Learned estimates of DFT results for possibly hypothetical materials.

amorphous SiO2/HfO2 gate stack with 75% Ac–25% B oxide dipole layer; ML-r2SCAN (remark: a learned potential made the glass; this method failed a lab check; the HfO2 is largely crystalline); threshold shift -0.541 V